Estimates, from a fitted model

For each compound: ML-estimated forbidden gap [eV]; ML-estimated shear modulus [GPa]; ML-estimated Debye temperature Θ_D [K]
Sm$_{0.2}$Gd$_{0.8}$NbO$_4$ 4.80 58 410
BaCa$_{0.1}$P$_4$Au$_{1.9}$ 0.95 16.3 180
Si0.96Sb0.04 0.94 54 540
SeSr$_{0.7}$Zn$_{0.3}$ 2.85 25.3 240
InSnAsS 0.60 20.3 200
KCr5Se8 0.73 29.7 250
Al$_{0.05}$Ga$_{0.95}$AgO$_2$ 2.60 48.6 370
LaInS$_3$ 1.60 30.0 280